# Machine-learning estimates for materials that may not exist

## K3Ti5V2O14 in Fmm2, No. 42
ML-r²SCAN results
conduction-band effective mass: 5.7 m_e

## SrMnBr6 in C2/c, No. 15
ML-r²SCAN+U+rVV10 results
conduction-band effective mass: 1.36 m_e

## BaIn2TiO6 in R3, No. 146
ML-r²SCAN results
conduction-band effective mass: 0.47 m_e

## TlGaSi3O8 in P-1, No. 2
ML-r²SCAN results
conduction-band effective mass: 1.15 m_e

## Sr3PBr3 in I4132
ML-r²SCAN+rVV10 results
conduction-band effective mass: 0.56 m_e

## CaNiCrO(VO4)2 in Pnma, No. 62
ML-r²SCAN+U results
conduction-band effective mass: 14.2 m_e

## Y2Sc4Ge3O12 in P3_1, No. 144
ML-r²SCAN results
conduction-band effective mass: 1.45 m_e

## YNbRh2Bi2 in Pmn2_1, No. 31
ML-r²SCAN results
conduction-band effective mass: 0.85 m_e

## Ca4Bi2O9 in R32, No. 155
ML-r²SCAN results
conduction-band effective mass: 0.57 m_e

## K3Np3HfS8 in R-3m, No. 166
ML-r²SCAN+rVV10 results
conduction-band effective mass: 0.47 m_e

## Ba8Ca7Mn8SnS24 in P-1, No. 2
ML-r²SCAN+rVV10 results
conduction-band effective mass: 2.24 m_e

## Cs2PaIBr5 in I4mm, No. 107
ML-r²SCAN+rVV10 results
conduction-band effective mass: 12.9 m_e

## KH5Ta2O8 in C2/c, No. 15
ML-r²SCAN results
conduction-band effective mass: 3.3 m_e

## BaAg4Se3 in Cmcm, No. 63
ML-r²SCAN results
conduction-band effective mass: 0.185 m_e

## C4H14Cl2N2O in C2/c, No. 15
ML-r²SCAN+rVV10 results
conduction-band effective mass: 1.11 m_e

## AgCd2AlS4 in I-42m
ML-r²SCAN, without spin-orbit coupling, over all directions results
conduction-band effective mass: 0.221 m_e

## C15H15ClAuN3 in Cmc2_1, No. 36
ML-r²SCAN+rVV10 results
conduction-band effective mass: 4.3 m_e

## Ra2La4UFe3O18 in P21/c
ML-r²SCAN+U results
conduction-band effective mass: 4.4 m_e

## GaTaCl6 in R-3, No. 148
ML-r²SCAN+rVV10 results
conduction-band effective mass: 2.10 m_e

## LiGeBSe4 in I-4
ML-r²SCAN results
conduction-band effective mass: 0.79 m_e

## LaNb3O9 in P2_1/m, No. 11
ML-r²SCAN results
conduction-band effective mass: 1.15 m_e

## ordered NaAlSe1.5S0.5 in C2, No. 5
ML-r²SCAN+rVV10 results
conduction-band effective mass: 0.275 m_e

## Pb2BiRuO6 in C2/m, No. 12
ML-r²SCAN results
conduction-band effective mass: 1.43 m_e

## K3InAs2 in P2_1/c, No. 14
ML-r²SCAN+rVV10 results
conduction-band effective mass: 0.177 m_e